Note: every value here is a machine-learned estimate of the named method's result; none was calculated or measured. Some random noise has been added.

System: C on As's site next to O on As's site in cubic BAs (F-43m); functional: ML-estimated HSE06 hybrid DFT; binding energy Eb (neutral defects, > 0 is attractive): about 2.13 eV.
The neutral binding energy (referenced to the two isolated neutral defects, positive if pairing is favoured) for 1L MoS2 containing a single aluminum adatom and an extra nickel atom on the monolayer as nearest neighbours, according to ML-estimated HSE06 hybrid DFT, is 2.3 eV.
For the association energy (positive = bound) for neutral pair from neutral constituents of the (In_Ge–O_Si) defect complex in zinc-blende SiGe (an ordered alloy), ML-estimated HSE06 hybrid DFT yields about 1.8 eV.
What does ML-estimated HSE06 hybrid DFT give for the binding energy (neutral defects, positive = bound) of a palladium–molybdenum defect pair (Pd_Cd–Mo_Cd) in zinc-blende CdTe (F-43m, no. 216)? 1.27 eV.
In ML-estimated HSE06 hybrid DFT, the complex binding energy (energy released on pairing) for neutral pair from neutral constituents associated with a vanadium atom occupying a germanium lattice site neighboring a tin atom occupying a silicon lattice site in zinc-blende SiGe (chemically ordered alloy) is about 0.7 eV.
Q: What is the ML-estimated HSE06 hybrid DFT complex binding energy for neutral pair from neutral constituents (energy released on pairing) for Mn on Si's site next to Sc on Ge's site in zinc-blende SiGe (F-43m, an ordered alloy)? A: about 2.0 eV.
